{"formula": "RbSr2(N3)5", "sg": "P2/c", "xc": "ML-r2SCAN meta-GGA", "energy of formation [eV/atom]": -0.2}
{"formula": "V3In2C2 (0001)", "sg": "R-3m", "xc": "ML-r2SCAN meta-GGA", "work function [eV]": 4.3}
{"formula": "Au", "sg": "P63/mmc", "case": "dilute Sn solute", "xc": "ML-r2SCAN meta-GGA", "heat of solution from its element [eV]": 0.1}
{"formula": "Sr3MgOsO6", "sg": "R-3c", "case": "O monovacancy", "xc": "ML-r²SCAN with HSE06 band edges", "remark": "further charges may be stable", "transition level above valence band (+1/0) [eV]": 1.0}
{"formula": "Ba0.5Sr0.5Sn0.5Ti0.5O3–SrSnO3 heterointerface on LaGa0.5Y0.5O3(001)", "xc": "an ML model of a dielectric-dependent hybrid + spin-orbit coupling", "remark": "this method failed a lab check", "hole barrier from the first layer into the second [eV]": 0.4}
{"formula": "YIr(BO3)2", "sg": "R-3", "xc": "ML-HSE06 hybrid DFT", "electronic permittivity": 3.8}
{"formula": "Co2IrAl", "sg": "Fm-3m", "case": "single Al ↔ Ir site swap, charge: 0", "xc": "ML-r2SCAN meta-GGA", "energy to exchange two nearby atoms [eV]": 0.9}
{"formula": "amorphous Si80Ti20 oxide", "xc": "an ML model of a learned potential", "density [g/cm³]": 2.4}
{"formula": "glassy Si21.8Al15.2O56.1N6.9", "xc": "ML-r2SCAN meta-GGA", "remark": "a learned potential made the glass", "estimated gap with tail states [eV]": 3.9}
{"formula": "MnRu3Si8", "sg": "P4/mmm", "xc": "ML-r2SCAN meta-GGA", "plasma frequency [eV]": 2.9}
{"formula": "HfMo (211)", "sg": "Pm-3m", "xc": "ML-r2SCAN meta-GGA", "work function [eV]": 3.7}
{"formula": "zirconium", "sg": "P6_3/mmc", "case": "tin dissolved at low concentration", "xc": "ML-r2SCAN meta-GGA", "heat of solution from its element [eV]": -1.3}
{"formula": "glassy C:H (50 at.% H, ρ = 2.166 g/cm³)", "xc": "ML-r²SCAN+rVV10", "remark": "a learned potential made the glass", "formation energy [eV/atom]": 0.2}
{"formula": "face-centered cubic Pt(110)/orthorhombic Sb2Se3(100)", "xc": "ML-r²SCAN+rVV10", "remark": "this method failed a lab check", "work of separation [J/m²]": 2.1}
{"formula": "Zr3Np4IrO16", "sg": "Pm", "xc": "ML-r2SCAN meta-GGA", "shear modulus [GPa]": 80}
{"formula": "KNdS2", "sg": "R-3m", "case": "U on Nd's site", "xc": "ML-HSE06 hybrid DFT", "remark": "further charges may be stable; 4f levels left out", "transition level above valence band (+1/0) [eV]": 1.2}